Estimated by a model fitted to DFT

monoclinic hafnium(IV) oxide, substitutional La on the Hf site next to substitutional Cd on the Hf site / ML-estimated DFT-HSE06 (remark: shallow levels aren't counted) / (-/3-) charge transition level above the VBM 1.7 eV